# Properties predicted by machine learning for real and hypothetical materials (not calculations)

Task: estimate the ML-r2SCAN+U result for Co2SO3 (C2/c, no. 15).
Answer: spacing between the uppermost valence band and the next one of like spin 0.028 eV

Q: What does ML-r2SCAN give for Mo2N7Br (P213, no. 198)?
A: The maximum ωLO(Γ) is 1817 1/cm.

Q: What does ML-r2SCAN give for Mg6S2F (C2/m, no. 12)?
A: The interband contribution to ε2 at 1.5 eV is 17.9.

Task: estimate the ML-r2SCAN result for Sr6GaAl(InO3)6 (R-3, no. 148).
Answer: heat capacity per unit mass at constant volume and 298 K 0.409 J/(g K)

Task: estimate the ML-r2SCAN result for CeTm3Te3Se3 (P-1, no. 2) (300 K).
Answer: lattice thermal conductivity at a grain size of 100 nm 1.93 W/(m·K)

Task: estimate the ML-r2SCAN+rVV10 result for La6Si2SbTe3 (C2/m, no. 12).
Answer: intensity reflection coefficient at 550 nm 30.5 %

Task: estimate the ML-r2SCAN+rVV10 result for C8H6FN3 (Pna21).
Answer: formation energy E_f calculated with spin–orbit coupling (SOC) -0.06 eV/atom

Task: estimate the ML-r2SCAN+rVV10 result for Ti2AlN(0001) with a HfS2(0001) overlayer, lattice match 2.
Answer: closest atomic contact across the interface 2.35 Å

Task: estimate the ML-r2SCAN+rVV10 result for HgC4N2H4Cl2 (Imma, no. 74).
Answer: volume per atom 13.4 Å^3/atom

Task: estimate the ML-r2SCAN result for Er3Mg4Al3Rh4Au2 (Cmcm, no. 63).
Answer: −ε′/ε″ (633 nm) 0.45

Task: estimate the ML-r2SCAN result for Y15Zn10Ga3Ni20S2 (P1, no. 1).
Answer: largest local spin moment inside an integration sphere 0.29 μ_B

Task: estimate the ML-r2SCAN result for Ba2TeS (Cm, no. 8).
Answer: max. longitudinal piezo coefficient d 4.2 pC/N

Q: What does ML-r2SCAN give for intermetallic CaAu2Pd2 (I4/mmm, no. 139)?
A: The interband contribution to ε2 at 0.5 eV is 33.8.

Q: What does ML-HSE06 give for Y3MnInTe7 (P63)?
A: The reflectance R (hν < Eg) is 0.259.

Q: What does ML-r2SCAN give for intermetallic Sr2Au (Pnma, no. 62)?
A: The interband contribution to ε2 at 3 eV is 2.46.

Task: estimate the ML-r2SCAN+rVV10 result for Ge8H14P2O9 (P21, no. 4).
Answer: density of states effective mass of holes 4.9 m₀